Estimated by a model fitted to DFT

| Formula | System | Functional | Remark | Result |
|---|---|---|---|---|
| monoclinic HfO2 | one F atom in place of a host O atom adjacent to the Cu_i defect | ML-HSE06 | shallow levels aren't counted | transition level below conduction band (0/-2) 0.32 eV |
| Al2O3 | Ge_i with charge +2, θ-phase | estimated r2SCAN | - | migration barrier 0.85 eV |
| 4H-SiC | C_i-Cu_i pair | ML-HSE06 | shallow levels aren't counted | transition level for +1/0 relative to the VBM 1.67 eV |
| wurtzite GaN | Zr on the Ga sublattice as a nearest neighbour of Cd substituting for Ga | estimated HSE06 | shallow levels aren't counted | +1/0 charge-state transition energy above the VBM 0.07 eV |